# Estimates from a network trained on simulations for real and hypothetical materials (not calculations)

La4BiSe3 (lanthanum bismuth selenide) (space group Pmmm) was studied in ML-r2SCAN+rVV10, where its imaginary part of the dielectric function at 633 nm equals 3.9.
intermetallic La2Ag4ZnBi (space group P-3m1) was studied in ML-r²SCAN, where its imaginary part of the dielectric function at 633 nm equals 16.7.
Ba3Ca3Be4N4 (barium calcium beryllium nitride) (space group P-6c2) was studied in ML-r²SCAN, where its imaginary part of the dielectric function at 633 nm equals 4.4.
Within ML-r²SCAN, intermetallic AlOsRh6 (space group P4/mmm) is found to have an imaginary part of the dielectric function at 633 nm of 43.3.
intermetallic V6CoRh5 (space group P-31c) was studied in ML-r²SCAN, where its imaginary part of the dielectric function at 633 nm equals 38.4.
MgCr7Cu3O17 (magnesium chromium copper oxide) (space group Imm2) was studied in ML-r2SCAN+U, where its imaginary part of the dielectric function at 633 nm equals 2.0.
La2Ir4CuSn3 (space group P-4m2) was studied in ML-r²SCAN, where its imaginary part of the dielectric function at 633 nm equals 20.2.
intermetallic V4Mo (space group I4/m) was studied in ML-r²SCAN, where its imaginary part of the dielectric function at 633 nm equals 26.3.